These calculated values have been blurred a little, so none is exact.

Checked the approximate HSE06 pairing energy (EF = Ev + Eg/2, positive means attraction) for As on Si's site next to C on Si's site in 4H-SiC (P63mc) and got about -0.07 eV.
When a zinc substitutional on indium next to a sulfur substitutional on phosphorus in cubic InP (F4̄3m, no. 216) is treated with approximate r²SCAN, the pairing energy (S_P⁺ + Zn_In⁻ ⇌ (S_P–Zn_In)⁰, positive means attraction) is 0.7 eV.
Evaluating the pairing energy (p-type limit, EF = Ev, positive means attraction) for a fluorine interstitial defect next to a germanium substitutional on silicon in alpha-quartz SiO₂ (P3₂21, no. 154) (remark: Ge_Si–F_i(+1) can rearrange into a lower defect; Ge_Si–F_i can rearrange into a lower defect; F_i(+1) can rearrange into a lower defect; F_i can rearrange into a lower defect) with approximate HSE06 gives about 0.3 eV.
The pairing energy (As_Si⁺ + Te_Si⁰ ⇌ (As_Si–Te_Si)⁺, positive means attraction) that approximate r²SCAN assigns to tellurium at a substitutional site next to arsenic at a substitutional site in Si-I is 0.94 eV.
The pairing energy (EF = Ev + Eg/2, positive means attraction) obtained with approximate HSE06 for As on Si's site next to Sn on Si's site in α-quartz SiO2 (P3221) is about 0.16 eV.
The pairing energy (Mg_C²⁻ + V_C⁻ ⇌ (Mg_C–V_C)³⁻, positive means attraction) for the vacancy next to magnesium at a substitutional site in cubic diamond (C) (remark: Mg_C–v_C(-3) may not be converged), according to approximate HSE06, is 6.6 eV.
Evaluating the pairing energy (B_C⁻ + Mg_C⁺ ⇌ (B_C–Mg_C)⁰, positive means attraction) for magnesium at a substitutional site next to boron at a substitutional site in diamond (C) with approximate HSE06 gives about 1.5 eV.
If approximate HSE06 is used for a sodium substitutional on magnesium next to a lithium substitutional on magnesium in MgO (Fm3̄m, no. 225), the resulting pairing energy (p-type limit, EF = Ev, positive means attraction) is 0.71 eV.
Approximate HSE06 | a silicon substitutional on zirconium next to a carbon substitutional on oxygen in baddeleyite (ZrO₂) | pairing energy (C_O²⁻ + Si_Zr⁰ ⇌ (C_O–Si_Zr)²⁻, positive means attraction) | 0.87 eV
In the approximate r²SCAN description of a hydrogen interstitial defect next to a germanium vacancy in zinc blende Si₀.₅Ge₀.₅ (an ordered alloy) (remark: v_Ge–H_i(-1) can rearrange into a lower defect; v_Ge(0) can rearrange into a lower defect), the pairing energy (V_Ge⁰ + Hᵢ⁻ ⇌ (V_Ge–Hᵢ)⁻, positive means attraction) is 1.8 eV.
Modelling a titanium substitutional on hafnium next to a carbon substitutional on oxygen in ordered Hf₀.₅Zr₀.₅O₂ (Pc, no. 7, an ordered alloy) (remark: the host may rearrange around C_O–Ti_Hf(+6); C_O–Ti_Hf(+6) may not be converged; the host may rearrange around C_O(+6); C_O(+6) may not be converged) with approximate HSE06, one finds that the pairing energy (C_O⁶⁺ + Ti_Hf⁰ ⇌ (C_O–Ti_Hf)⁶⁺, positive means attraction) is about 0.8 eV.
Property: pairing energy (p-type limit, EF = Ev, positive means attraction); system: an oxygen vacancy next to an aluminum substitutional on germanium in rutile GeO₂; approximate HSE06 value: about 0.7 eV.
Checked the approximate PBE0 pairing energy (Ga_Zn⁺ + Sn_Ga⁺ ⇌ (Ga_Zn–Sn_Ga)²⁺, positive means attraction) for a tin substitutional on gallium next to a gallium antisite on the zinc site in InGaZnO₄ (P2/m, no. 10, an ordered alloy) and got -0.1 eV.
What does approximate HSE06 give for the pairing energy (Ba_Hf⁰ + Zr_Hf⁰ ⇌ (Ba_Hf–Zr_Hf)⁰, positive means attraction) of a zirconium substitutional on hafnium next to a barium substitutional on hafnium in monoclinic HfO₂ (remark: the host may rearrange around Ba_Hf–Zr_Hf(0); the host may rearrange around Ba_Hf(0))? 0.36 eV.
